Machine-learning estimates, not calculations

Calculations on Fm-3m NaI(110) on F-43m ZrCoBi(110) with ML-r²SCAN+rVV10 yield an ideal work of separation of 1.06 J/m^2.

With ML-r²SCAN+rVV10, we obtain for BP (100) on ThNiSn (100) an ideal work of separation of 2.85 J/m^2.

Calculations on P63/mmc Ti2AlC(0001) on I4/mcm Pt3Ge(211) with ML-r²SCAN+rVV10 yield an ideal work of separation of 5.26 J/m^2.

With ML-r²SCAN+rVV10, we obtain for Pm-3m ZrRh3(110) on Pa-3 MgTe2(110) (remark: this method failed a lab check: work of separation) an ideal work of separation of 2.94 J/m^2.